Surrogate-model predictions

Calculations on a pair made of a cadmium atom occupying a hafnium lattice site and a niobium atom occupying a hafnium lattice site in ferroelectric orthorhombic HfO<sub>2</sub> with ML-estimated HSE06 hybrid DFT (remark: shallow levels aren't counted) yield a (4-/5-) level relative to the valence band maximum of 5.98 eV. With surrogate HSE06 hybrid DFT, we obtain for a pair made of a nitrogen atom occupying a carbon lattice site and an interstitial sodium atom in β-SiC a binding energy of the complex (N<sub>C</sub><sup>+</sup> + Na<sub>i</sub><sup>+</sup> -> (N<sub>C</sub>–Na<sub>i</sub>)<sup>2+</sup>, positive if bound) of -0.55 eV.